Compound	Space group	Method	G [GPa]
SrRh4Sn6	I-42m	ML-r2SCAN	56